Estimates from a network trained on simulations for possibly hypothetical materials:

We ran ML-r²SCAN on the (010) face of monoclinic TlSbO2 in Cc and found that its surface energy per unit area is 0.15 J m⁻².

When the (101) face of tetragonal YMn4Si2 in P42/mnm is calculated with ML-r²SCAN, the surface energy per unit area is 1.71 J m⁻².

When the (310) surface of In2CdO4 in Fd-3m is calculated with ML-r²SCAN, the surface energy per unit area is 1.35 J m⁻².

We ran ML-GGA-PBEsol on the (001) face of orthorhombic GaMn in Cmcm and found that its surface energy per unit area is 1.67 J m⁻².

We ran ML-r2SCAN+U on the (110) face of tetragonal BiLuO3 in P42/nbc and found that its surface energy per unit area is 0.61 J m⁻².

When the (001) face of tetragonal Sr2NaBr5 in I4/mcm is calculated with ML-r2SCAN+rVV10, the surface energy per unit area is 0.30 J m⁻².

When the (001) face of tetragonal ordered Mg0.5Zn0.5Bi in I4/mmm is calculated with ML-r2SCAN+rVV10, the surface energy per unit area is 0.46 J m⁻².

We ran ML-r²SCAN on the (001) face of tetragonal Mg5B3 in I4/mcm and found that its surface energy per unit area is 0.74 J m⁻².

When the (102) surface of Rb2MnI4 in P4/mmm is calculated with ML-r2SCAN+rVV10, the surface energy per unit area is 0.18 J m⁻².

We ran ML-r²SCAN on the (001) face of tetragonal HfTi2TaN4 in I4/mmm and found that its surface energy per unit area is 1.44 J m⁻².

When the (10-10) face of hexagonal InRuO3 in P63 is calculated with ML-r2SCAN+rVV10, the surface energy per unit area is 1.56 J m⁻².

We ran ML-r²SCAN on the (111) surface of ZnPd2Sc in P4/mmm and found that its surface energy per unit area is 1.29 J m⁻².

When the (102) surface of Zr3Sc4Bi2O15 in P-4 is calculated with ML-r2SCAN+rVV10, the surface energy per unit area is 1.35 J m⁻².

When the (100) surface of Rh4InGa3 in Imm2 is calculated with ML-r²SCAN, the surface energy per unit area is 1.43 J m⁻².

When the (10-14) face of rhombohedral V4Mo3Cu in R-3m is calculated with ML-r²SCAN, the surface energy per unit area is 2.89 J m⁻².

When the (041) face of orthorhombic Ta5Mo4Bi2 in Cmmm is calculated with ML-r²SCAN, the surface energy per unit area is 1.39 J m⁻².